Estimates from a network trained on simulations for materials that may not exist:

[ML-HSE06 + SOC] junction between GaP0.125As0.875 and In0.0625Al0.1875Ga0.75As, (001) orientation, at the in-plane lattice constant of GaAs (remark: this method failed a lab check): band offset VBM(first layer) − VBM(second layer) = 0.04 eV
[ML-HSE06 + SOC] junction between Ga0.375Al0.625Sb and In0.875Ga0.125P0.4375Sb0.5625, (001) orientation, at the in-plane lattice constant of GaAs (remark: this method failed a lab check): band offset VBM(first layer) − VBM(second layer) = 0.06 eV
[ML-HSE06 + SOC] AlP/In0.5Ga0.5P on GaAs(001) (remark: this method failed a lab check): band offset VBM(first layer) − VBM(second layer) = -0.42 eV
[ML-HSE06 + SOC] AlN/In0.125Al0.8125Ga0.0625N on GaN(10−10) (remark: this method failed a lab check): band offset VBM(first layer) − VBM(second layer) = -0.21 eV
[ML-HSE06 + SOC] Si0.1875Ge0.8125/Si0.875Ge0.0625Sn0.0625 on Si0.5Ge0.5(001) (remark: this method failed a lab check): band offset VBM(first layer) − VBM(second layer) = 0.49 eV
[ML-HSE06 + SOC] Si0.3125Ge0.6875/GaAs0.5625P0.4375 on Si0.75Ge0.25(001) (remark: this method failed a lab check): band offset VBM(first layer) − VBM(second layer) = 0.49 eV
[ML-HSE06 + SOC] junction between Cd0.6875Hg0.3125Te and Hg0.5Mg0.5S0.25Te0.75, (110) orientation, at the in-plane lattice constant of CdTe (remark: this method failed a lab check): band offset VBM(first layer) − VBM(second layer) = 0.27 eV
[ML-HSE06 + SOC] junction between Mg0.9375Cd0.0625S and In0.5625Ga0.4375P0.375Sb0.625, (001) orientation, at the in-plane lattice constant of InAs0.6875P0.3125 (remark: this method failed a lab check): band offset VBM(first layer) − VBM(second layer) = -2.26 eV